ML-HSE06 gives RaC2O5 (C2/c) a static dielectric constant of 6.4. ML-r2SCAN gives strontium gallium oxide (SrGa2O4) (P21/m) a hole mass of 2.2 m_e. ML-r2SCAN+U and HSE06 gives Mn2CoTaO6 (R3) a static dielectric constant of 21. ML-HSE06 predicts that the (010) surface of AlInP2S8 (C2/c) (from the bulk band edges) has an ionization energy of 7.0 eV. ML-r2SCAN predicts that Ba8Pt7ZrTe8O48 (P312) has a static dielectric constant of 10. ML-r2SCAN+rVV10 gives the La_Sb–Sb_La double antisite in La4CSb2 (I4/mmm) (charge: 0) an energy to exchange two nearby atoms of 3.9 eV. ML-r2SCAN with HSE06's shift predicts that amorphous Al31B29Si24Hf16 oxide (remark: a learned potential made the glass; this method failed a lab check) has an estimated Tauc gap of 6.3 eV. ML-r2SCAN gives the (11-20) facet of niobium ruthenium silicide (NbRu6Si) (P-6m2) a surface energy of 2.4 J/m². ML-r2SCAN+U predicts that calcium oxide (Ca9O17) (C2/m) has a shear modulus of 49 GPa. ML-r2SCAN+U predicts that MnKHP3O10(10-1) (C2/c) (from the bulk band edges) has an ionization energy of 7.5 eV. ML-r2SCAN+rVV10 predicts that amorphous Sb23Se54Te23 (remark: a learned potential made the glass) has a density of 5.3 g/cm³. ML-r2SCAN+rVV10 with HSE06 band edges gives single-layer WSi2N4 on a NiAl (110) electrode (remark: this method failed a lab check) an electron barrier of 1.6 eV. ML-r2SCAN gives CrLa4OS6(100) (Cm) an ionization energy of 4.1 eV. ML-r2SCAN predicts that AgAl deposited on a-SiO2 (remark: a learned potential made the glass; this method failed a lab check) has an effective work function of 4.0 eV. ML-HSE06 predicts that SnCo3Mg2K3F15 (P2/c) has an electronic permittivity of 2.3. ML-r2SCAN predicts that the Al_Ge–Ge_Al double antisite in Al2ZnGeP4 (I-42m) (charge: 0) has an energy to exchange two nearby atoms of 0.4 eV.